Estimates, from a fitted model

ML-estimated Vickers hardness [GPa]
Nb4 O13 Se1 is 6.5
Ti$_{0.5}$Zr$_{0.5}$B$_{2}$ is 23.8
Al2 Pt2 Yb1 is 6.5
Mo0.95Ti0.05B0.99 is 25.9
Bi2 Ca1 Pd2 is 2.18
Ag5 Sn1 is 2.28
Ti$_{0.01}$Nb$_{0.99}$C is 19.9
TaIn3 is 1.66
Li16Zr3O14 is 5.7
Sm$_{0.8}$Eu$_{0.2}$ is 0.443
In3 Nb1 is 1.82
Au$_{0.25}$Pd$_{0.75}$SbTe is 3.66
Cu1 P1 Sn1 is 4.20
V3.7Ge0.3 (Pm-3n) is 6.6
Ta$_{0.29}$W$_{0.71}$B is 28.5
monoclinic O3 Rb2 Zr1 (C2/m, monoclinic) is 2.74
Co1 Pd1 Ta1 is 6.3
Al5 O12 Sc3 is 16.5
Sc3Ir2 is 6.4
cubic Hf1 Mo1 Zr1 (Im$\bar{3}$m, cubic) is 3.63
MgTiRh2 is 6.7
Cd1 Zr2 is 1.88
Lu2 Mg1 Rh2 is 4.44
Re0.5Fe0.5 is 8.1
Al2 Ge2 Zn1 is 4.54
Au1 Cu1 Mn1 Pt1 is 2.60
PdSb$_{0.3}$Bi$_{0.7}$Se is 3.44
Si$_{0.98}$Ge$_{0.02}$O$_{2}$ is 11.5
Zr$_{2.92}$Ni$_{2}$Sn$_{0.08}$ is 7.6
Ir0.93Pt0.03Cu0.01Te1.98S0.02Se0.02Bi0.01 is 2.36
Ti0.92Ta0.08C is 30.4
Mo1 Ru2 Si4 is 10.6